Estimates from a network trained on simulations for materials that may not exist (not calculations)

Within ML-r2SCAN, quasi-harmonic to first order, rhombohedral TiNb2In2 [R-3m, No. 166] is found to have an αV/3 at 300 K (r2SCAN) of 9.2 ×10⁻⁶ K⁻¹.
rutile PdO2 was studied in ML-r2SCAN, where its orientation-averaged linear expansion coefficient α(300 K) equals 4.9 ×10⁻⁶ K⁻¹.
Within ML-r2SCAN, quasi-harmonic to first order, LiTa3O8 [P21/c] is found to have an αV/3 at 300 K (r2SCAN) of 8.7 ×10⁻⁶ K⁻¹.
Within ML-r2SCAN, quasi-harmonic to first order, orthorhombic Bi6O7Cl3F [Pnma, No. 62] is found to have an αV/3 at 300 K (r2SCAN) of 17.8 ×10⁻⁶ K⁻¹.
Within ML-r2SCAN, Co21Sn2B6 [Fm-3m] is found to have an orientation-averaged linear expansion coefficient α(300 K) of 13.1 ×10⁻⁶ K⁻¹.
Within ML-r2SCAN, Zr4Ta4In2C3N [P63/mmc] is found to have an orientation-averaged linear expansion coefficient α(300 K) of 6.4 ×10⁻⁶ K⁻¹.
Within ML-r2SCAN, quasi-harmonic to first order, monoclinic InTiS2 [C2/m, No. 12] is found to have an αV/3 at 300 K (r2SCAN) of 21.1 ×10⁻⁶ K⁻¹.
Within ML-r2SCAN, quasi-harmonic to first order, Ag3InC [P4/mbm] is found to have an αV/3 at 300 K (r2SCAN) of 18.8 ×10⁻⁶ K⁻¹.